# Output of a DFT surrogate for known or invented materials

Calculations on the (011) surface of NaZnF3 (Cmcm) with ML-r2SCAN yield an ionization energy of 7.78 eV. With ML-r2SCAN, we obtain for a neutral vacant Se site in Ca₄As₂Se (I-42d, no. 122) (selenium-rich environment) a ΔEf of 5.03 eV. Calculations on LiUO₃Br (P6₃/mmc, no. 194) with ML-r2SCAN yield a r2SCAN-calculated ε_inf of 4.24. With ML-r2SCAN+rVV10 with HSE06 band edges, we obtain for a NbSi₂ (10-10)/TlBiS₂ (0001) Schottky contact (remark: this method failed a lab check) a Schottky barrier height for electrons of -0.53 eV. With ML-r2SCAN+rVV10, we obtain for CaUS₂(TeS₃)₂ (C2/m, no. 12) a mh of 1.30 m0. With ML-r2SCAN, we obtain for amorphous Si48Sr35Mg10Ti7 oxide (remark: a learned potential made the glass) a formation energy of -3.13 eV per atom. Calculations on a-Al–Sc–O–N (44.4 at.% Al, 1.4 at.% Sc, 25.5 at.% O and 28.8 at.% N) with ML-r2SCAN with HSE06's shift (remark: a learned potential made the glass; this method failed a lab check) yield a predicted Tauc band gap of 4.15 eV. Calculations on the ZrSi/α-Ga₂O₃ (0001) contact with ML-r2SCAN yield an interfacial energy σ of -2.80 J m⁻². Calculations on amorphous CoFeB alloy (atomic ratio Co:Fe:B = 63:22:15) with ML-r2SCAN (remark: a learned potential made the glass; the modulus is about 15% above a fully relaxed glass's) yield a Young's modulus E of 169 GPa. Calculations on the (301) surface of Ca2Au3Si (Im-3) with ML-r2SCAN yield an Ead of H using r²SCAN of -0.43 eV. Calculations on Cs₈CaCdP₄ (P-1, no. 2) (calculated at 300 K) with ML-r2SCAN+rVV10 yield a monoisotopic lattice thermal conductivity of 0.38 W/m·K. With ML-HSE06, on the structure from r2SCAN, we obtain for Na3InV2O8 (Pnnm) an ε∞ (HSE06) of 3.09. Calculations on NbTaRh (Amm2, no. 38) with ML-r2SCAN yield an ωp of 3.37 eV. With ML-r2SCAN+rVV10, we obtain for a-Al–Si–Hf–O–N (23.1 at.% Al, 10.9 at.% Si, 8 at.% Hf, 29 at.% O and 29 at.% N) (remark: a learned potential made the glass) a Young's modulus E of 178 GPa. Calculations on a-GeAsSeS (atomic ratio Ge:As:Se:S = 27:6:47:20) with ML-HSE06 (remark: a learned potential made the glass) yield a predicted gap without tail states of 2.44 eV. With ML-HSE06, we obtain for amorphous Si81Ta19 oxynitride with 23% N (remark: a learned potential made the glass) a predicted band gap Eg including band-tail states of 3.51 eV. Calculations on a NdSe (100)/monoclinic Ga₂O₃ (100) Schottky contact with ML-r2SCAN+rVV10 with HSE06 band edges (remark: this method failed a lab check; 4f levels left out) yield a Schottky barrier height for electrons of -0.16 eV. With ML-r2SCAN+rVV10, we obtain for CuZn(110) on MgAl2O4(001) (spinel structure) (remark: this method failed a lab check) a work of separation W_sep of 0.58 J m⁻². Calculations on an amorphous SiO₂/HfO₂ gate stack with 75% Al–25% In oxide dipole layer with ML-r2SCAN (remark: a learned potential made the glass; this method failed a lab check; the HfO2 is largely crystalline) yield a ΔVT of 0.093 V. With ML-r2SCAN, we obtain for Cs₂PbZnO₄ (I-4, no. 82) (calculated at 300 K) a monoisotopic lattice thermal conductivity of 1.27 W/m·K. With ML-r2SCAN+rVV10, we obtain for the (100) face of defect chalcopyrite zinc aluminum selenide an ionization energy of 6.11 eV. Calculations on Ba₂HOBr (P3m1, no. 156) with ML-r2SCAN+rVV10 yield a compression modulus of 36.8 GPa. Calculations on Dy₂O₂Te (102) grown on SrCN₂ (01-12) with ML-r2SCAN+rVV10 (remark: this method failed a lab check) yield a work of separation W_sep of 0.88 J m⁻². With ML-r2SCAN, we obtain for the (110) face of MgTeO₄ (C2/m, no. 12) an ionization energy of 7.35 eV.